These calculated values have been blurred a little, so none is exact

| compound | case | functional | remark | migration barrier in the (0 1 0) plane [eV] |
|---|---|---|---|---|
| polar orthorhombic hafnium oxide | vacancy-assisted diffusion of substitutional In on Hf sites, q = -5 | approximate r2SCAN meta-GGA | The guest and the vacancy have formal charges of one sign, so they may repel, and be kept together only by the definition; The r2SCAN search in 96 sites also met a path whose top is at only about 2.2 eV | 2.7 |